Machine-learning estimates, not calculations

formula, space group, case, method, remark, result
β-Ga2O3, C2/m, Lu_Ga-O_i pair, ML-predicted HSE06, shallow levels aren't counted, +2/+1 charge-state transition energy above the VBM 0.58 eV
zinc-blende ZnTe, -, Zr-on-Zn substitution in the first coordination shell of Si at a site normally held by Zn, ML-predicted HSE06, shallow levels aren't counted, ε(+4/+2) − E_V 0.5 eV
alpha-Al2O3, -, first-neighbour pair formed by the Ca_Al substitutional defect and a single Be atom replacing Al, ML-predicted HSE06, shallow levels aren't counted, (-1/-2) level measured from the valence band maximum 2.12 eV
wurtzite ZnO, -, N replacing an O atom paired with P at a Zn site, ML-predicted HSE06, shallow levels aren't counted, transition level above valence band (+2/0) 2.35 eV
monoclinic HfO2, -, one Ni atom in place of a host Hf atom next to Sr at a site normally held by Hf, ML-HSE06, shallow levels aren't counted, -4/-5 charge-state transition energy above the VBM 5.63 eV
cubic Sc2O3, -, P substituting for Sc beside a Ga_O substitution, estimated HSE06, shallow levels aren't counted, position of the +5/+3 level above the VBM 2.19 eV
C, Fd-3m, K at an interstitial site paired with a single O interstitial at nearest-neighbour distance, ML-estimated HSE06, shallow levels aren't counted, energy of the +1/-1 transition above the valence band top 2.96 eV
cubic CdTe, -, complex of an empty Te lattice site and Ti substituting for Cd at nearest-neighbour separation, surrogate HSE06, shallow levels aren't counted, +3/+2 ionization level above the VBM 0.11 eV
"SiGe, ordered as zinc blende (the real alloy is random)", -, nearest-neighbor pair of substitutional Pd on the Si sublattice and a P_Si substitution, ML-estimated HSE06, shallow levels aren't counted, 0/-1 level relative to the VBM 0.79 eV
hexagonal La2O3, -, Ca_La-W_La complex, ML-estimated HSE06, shallow levels aren't counted, thermodynamic -1/-2 level above the valence band 4.62 eV
cubic Y2O3, -, defect pair of a nitrogen interstitial and a vanadium interstitial, ML-predicted HSE, shallow levels aren't counted, transition level above valence band (-2/-3) 5.55 eV
wurtzite GaN, P63mc, Li_Ga-W_Ga complex, surrogate HSE06, shallow levels aren't counted, +2/+1 thermodynamic level (from VBM) 0.01 eV
wurtzite BeO, P63mc, C atom occupying a Be site next to a P atom occupying an O site, estimated HSE06, shallow levels aren't counted, position of the -3/-4 level above the VBM 9.22 eV
zircon-type HfSiO4, -, first-neighbour pair formed by Sc on the Si sublattice and substitutional Ag on the Si site, ML-predicted HSE06, shallow levels aren't counted, (-3/-4) level measured from the valence band maximum 3.3 eV
α-quartz SiO2, -, Sb in place of one Si atom next to interstitial O, ML-estimated HSE06, shallow levels aren't counted, ε(+1/0) above the valence band maximum 2.07 eV
alpha-quartz GeO2, P3121, substitutional Te on the O site as a nearest neighbour of one Ta atom in place of a host Ge atom, ML-HSE06, shallow levels aren't counted, +3/+2 level relative to the VBM 0.99 eV
cubic BN, -, sulfur on the nitrogen site beside iron replacing a boron atom, estimated HSE06, shallow levels aren't counted, +1/0 ionization level above the VBM 2.8 eV
sinoite (Si2N2O), -, Se_O-W_Si complex, ML-estimated HSE06, shallow levels aren't counted, ε(+2/+1) − E_V 2.11 eV
4H-carborundum, -, missing Si atom paired with interstitial vanadium, ML-predicted HSE, shallow levels aren't counted, (0/1−) level relative to the valence band maximum 1.87 eV
"crystalline InGaZnO4, with Ga and Zn ordered in rows", -, nearest-neighbor pair of interstitial H and W on the Zn site, surrogate HSE06, shallow levels aren't counted, +3/+2 level relative to the VBM 2.39 eV
β-Si3N4, -, As on Si's site next to a vacancy of N, surrogate HSE06, shallow levels aren't counted, transition level above valence band (0/-2) 3.99 eV
rutile TiO2, P42/mnm, Y on the Ti site beside an As_O substitution, surrogate HSE06, shallow levels aren't counted, thermodynamic +4/+2 level above the valence band 1.85 eV
rhombohedral LaAlO3, -, Se on the O sublattice and a single P atom replacing Al on neighbouring sites, surrogate HSE06, shallow levels aren't counted, ε(+2/0) above the valence band maximum 4.33 eV
monoclinic ZrO2, -, Ga atom occupying a Zr site paired with interstitial N, ML-estimated HSE06, shallow levels aren't counted, ε(-2/-3) − E_V 3.87 eV